At the ML-HSE06 level, aluminum silicon yttrium oxide glass (Al$_{0.46}$Si$_{0.28}$Y$_{0.26}$O$_{1.64}$) (remark: a learned potential made the glass) shows an estimated E$_{gap}$ (incl. tail states) of 5.55 eV.

At the ML-HSE06 level, amorphous silicon yttrium magnesium oxide (Y/(Si+Y+Mg) = 0.17, Mg/(Si+Y+Mg) = 0.13) (remark: a learned potential made the glass) shows an estimated E$_{gap}$ (incl. tail states) of 5.78 eV.